Estimated by a model fitted to DFT

[surrogate r²SCAN+rVV10] GeO2(100) (rutile structure)/TiAl(101) interface (remark: this method failed a lab check: a work of adhesion's change between two substrates): work of separation W_sep = 3.54 J m-2
[surrogate r²SCAN+rVV10] tetragonal Nb21S8(100) on rock-salt NaH(100) (remark: this method failed a lab check: work of separation): work of separation W_sep = 1.26 J m-2